# Estimates from a network trained on simulations for materials that may not exist (not calculations)

LaZnSbS [P4/nmm, tetragonal], V(Zn)⁰ center, Zn-rich conditions | ML-r2SCAN meta-GGA | unrelaxed formation energy: 0.9 eV
YCuSi₂ [P4/nmm, tetragonal], V(Cu)⁰ center, Cu-rich conditions | ML-r2SCAN meta-GGA | unrelaxed formation energy: 1.3 eV
Ti2GaC [P63/mmc], neutral C vacancy, C-rich | ML-r2SCAN meta-GGA | unrelaxed formation energy: 3.7 eV
MgNiS₂ [P4/nmm, tetragonal], V(Ni)⁰ center, Ni-rich conditions | ML-r2SCAN meta-GGA | unrelaxed formation energy: 1.6 eV
HfPd₁₄Zn [P4/mmm, tetragonal], V(Zn)⁰ center, Zn-rich conditions | ML-r2SCAN meta-GGA | unrelaxed formation energy: 2.7 eV
ZrTi₂Nb [Fm3̄m, cubic], V(Zr)⁰ center, Zr-rich conditions | ML-r2SCAN meta-GGA | unrelaxed formation energy: 2.7 eV
Fe₅Co₁₃Ni₅B₆ [Fm3̄m, cubic], V(B)⁰ center, B-rich conditions | ML-r2SCAN meta-GGA | unrelaxed formation energy: 1.8 eV
AlMn₂SiN [Cmcm, orthorhombic], V(Si)⁰ center, Si-rich conditions | ML-r2SCAN meta-GGA | unrelaxed formation energy: 1.8 eV
Mg2CrIr5B2 [P4/mbm], neutral Cr vacancy, Cr-rich | ML-r2SCAN meta-GGA | unrelaxed formation energy: 2.4 eV
SmReBi₂O₈ [P2₁/c, monoclinic], V(O)⁰ center, O-rich conditions | ML-r2SCAN meta-GGA | unrelaxed formation energy: 3.8 eV
Y6Ag5Au [Cmmm], neutral Au vacancy, Au-rich | ML-r2SCAN meta-GGA | unrelaxed formation energy: 2.4 eV
CaIn₂F₆ [C2/c, monoclinic], V(F)⁰ center, F-rich conditions | ML-r2SCAN meta-GGA | unrelaxed formation energy: 5 eV
Fe₅SiB₂ [I4/mcm, tetragonal], V(B)⁰ center, B-rich conditions | ML-r2SCAN meta-GGA | unrelaxed formation energy: 1.4 eV
Co₂Ge₃ [P4̄c2, tetragonal], V(Co)⁰ center, Co-rich conditions | ML-r2SCAN meta-GGA | unrelaxed formation energy: 1.5 eV
NdYSi [I4/mmm, tetragonal], V(Nd)⁰ center, Nd-rich conditions | ML-r2SCAN meta-GGA | unrelaxed formation energy: 3.4 eV
Pb₂TiO₄ [I4/mmm, tetragonal], V(O)⁰ center, O-rich conditions | ML-r2SCAN meta-GGA | unrelaxed formation energy: 4.9 eV